# Estimates from a network trained on simulations (not simulated directly)

crystal & symmetry & theory & remark & result \\
\hline
Ba0.5Pb0.5ZrO3/Ba0.5Sr0.5Hf0.75Sn0.25O3 on LaGaO3(001) & - & an ML model of a dielectric-dependent hybrid + spin-orbit coupling & this method failed a lab check & E$_{v}$(Ba$_{0.5}$Pb$_{0.5}$ZrO$_{3}$) - E$_{v}$(Ba$_{0.5}$Sr$_{0.5}$Hf$_{0.75}$Sn$_{0.25}$O$_{3}$) 1.23 eV \\
Co$_{2}$Pt$_{3}$O$_{8}$ & #166 & ML-DFT (r2SCAN) & - & clamped-ion permittivity ε$_{∞}$ computed with the r2SCAN functional 7.12 \\